Formula  Space group  Functional  Result
Co2CrTm4La2C6  No. 63  ML-DFT (r2SCAN)  lowest plasmon energy ħω_pl 14.5 eV
GaLa4Ca10Sr3N4  No. 63  ML-r²SCAN+rVV10  cohesive energy with SOC 3.61 eV per atom
W2ZnCuRa4O12  No. 83  ML-DFT (r2SCAN)  minimal lattice thermal conductivity (k_min) 0.92 W m-1 K-1
HfSbSe  No. 71  ML-DFT (r2SCAN)  DOS at the Fermi level 0.162 per eV per atom